Learned estimates of DFT results

Task: estimate the ML model of a dielectric-dependent hybrid with spin–orbit coupling result for the BiAlO3–AgNbO3 heterointerface on a (001) KNbO3 substrate (remark: this method failed a lab check).
Answer: valence band lineup (BiAlO3 measured from AgNbO3) -0.24 eV